Approximate values from a learned model (not simulated directly):

Task: estimate the ML-r2SCAN result for tetragonal Sc2AuCu4Ga3 (P-4m2).
Answer: lowest plasmon 13.3 eV